Compound	Space group	Theory	C11 [GPa]
RbAg(NO₃)₂	#12	ML-r²SCAN	34
SrPt₄Al₆	#166	ML-r²SCAN	211
SrTh₂Ga₂	#139	ML-r²SCAN	78
Zr₄SbSr₃	#99	ML-r²SCAN	81
CsBi	P212121	ML-r2SCAN+rVV10	19
TiZr₂Se₄	#12	ML-r²SCAN	122
ZrRhGe	#62	ML-r²SCAN	282
Sr₈Ca₃YS₁₂	#164	ML-r2SCAN+rVV10	108